Machine-learning estimates (not calculations).

ML-r2SCAN+rVV10 gives V (110) on a PtSi (111) substrate an interface distance d_int of 1.75 Å.
ML-r2SCAN+rVV10 gives Pt (001) on a KBr (001) substrate an interface distance d_int of 2.66 Å.
ML-r2SCAN+rVV10 predicts that Mg (0001) on a CaF2 (111) substrate has an interface distance d_int of 2.36 Å.
ML-r2SCAN+rVV10 gives AgMg(110) on Pt2Si(100) (ThH2 structure) an interface distance d_int of 2.13 Å.
ML-r2SCAN+rVV10 predicts that Pt (001) on a LiYF4 (112) substrate has an interface distance d_int of 2.13 Å.
ML-r2SCAN+rVV10 gives Ir(001) on Ti-ended Ti5Si3(10−11) (Mn5Si3 structure) an interface distance d_int of 1.32 Å.
ML-r2SCAN+rVV10 gives Tl(0001) on NaTaO3(001) (orthorhombic perovskite structure) an interface distance d_int of 2.52 Å.
ML-r2SCAN+rVV10 predicts that Be (0001) on a B-terminated Ta2B (001) substrate has an interface distance d_int of 1.33 Å.
ML-r2SCAN+rVV10 gives Sn (100) on a La2SiO5 (100) substrate an interface distance d_int of 2.62 Å.
ML-r2SCAN+rVV10 predicts that Ag (111) on an InTaO4 (010) substrate has an interface distance d_int of 2.18 Å.
ML-r2SCAN+rVV10 predicts that Ce (111) on a Ta2O5 (110) substrate has an interface distance d_int of 1.62 Å.
ML-r2SCAN+rVV10 predicts that Pb (111) on a KBr (110) substrate has an interface distance d_int of 3.43 Å.
ML-r2SCAN+rVV10 gives Au (111) on a SnO (001) substrate an interface distance d_int of 2.48 Å.
ML-r2SCAN+rVV10 predicts that Pt (111) on a KTaO3 (110) substrate has an interface distance d_int of 1.98 Å.
ML-r2SCAN+rVV10 gives Cu (111) on a Mo2C (110) substrate an interface distance d_int of 1.77 Å.
ML-r2SCAN+rVV10 gives TiN (001) on a SnO2 (101) substrate an interface distance d_int of 1.88 Å.
ML-r2SCAN+rVV10 gives Au (001) on a SnO (001) substrate an interface distance d_int of 2.29 Å.
ML-r2SCAN+rVV10 predicts that W (110) on a CaMoO4 (001) substrate has an interface distance d_int of 1.55 Å.
ML-r2SCAN+rVV10 gives Ga (010) on a baddeleyite-type HfO2 (−111) substrate an interface distance d_int of 1.58 Å.
ML-r2SCAN+rVV10 predicts that Pt3Sn (111) on a WSi2 (001) substrate has an interface distance d_int of 1.94 Å.
ML-r2SCAN+rVV10 predicts that Al3Sc(111) on LaInO3(010) (orthorhombic perovskite structure) has an interface distance d_int of 1.39 Å.
ML-r2SCAN+rVV10 gives Al (111) on a MoO2 (100) substrate an interface distance d_int of 1.52 Å.
ML-r2SCAN+rVV10 gives Co(0001) on LiGaO2(100) (β-NaFeO2 structure) an interface distance d_int of 1.91 Å.
ML-r2SCAN+rVV10 predicts that Sc (0001) on a NaTaO3 (120) substrate has an interface distance d_int of 0.96 Å.